These calculated values have been blurred a little, so none is exact.

The unrelaxed W$_{sep}$ obtained with approximate r²SCAN for the crystalline CuRh/HfO$_{2}$ interface, with 7 interfacial O atoms per nm² (remark: a learned potential made the glass) is 1.78 J m-2.
Q: What is the approximate r²SCAN+rVV10 unrelaxed work of adhesion for SnS monolayer on an Au(110) electrode? A: 0.78 J m-2.
We report the approximate r²SCAN unrelaxed W$_{sep}$ for the Ru$_{3}$Sb/Al$_{2}$O$_{3}$ interface (remark: a learned potential made the glass) as about 0.3 J m-2.
Approximate r²SCAN | crystalline Zr3Mo on amorphous Al2O3 with 7 O/nm² between them (remark: a learned potential made the glass) | unrelaxed W$_{sep}$ | 2.40 J m-2
In approximate r²SCAN+rVV10, the unrelaxed work of adhesion associated with MoSSe monolayer (S side down) on a TiTe$_{2}$ electrode is 0.30 J m-2.
Checked the approximate r²SCAN unrelaxed W$_{sep}$ for the Ti$_{3}$Ir/SiO$_{2}$ interface (remark: a learned potential made the glass) and got about 3.1 J m-2.
This section concerns the crystalline Ta$_{3}$Mo/HfO$_{2}$ interface, with 4.5 interfacial O atoms per nm² (remark: a learned potential made the glass), whose unrelaxed W$_{sep}$ in approximate r²SCAN is about 3.3 J m-2.
For the crystalline ZrAlC$_{2}$/HfO$_{2}$ interface (remark: a learned potential made the glass), the approximate r²SCAN unrelaxed W$_{sep}$ is 3.0 J m-2.
The approximate r²SCAN+rVV10 data give the unrelaxed work of adhesion for HfS$_{2}$ monolayer on a Fe(110) electrode as about 2.08 J m-2.
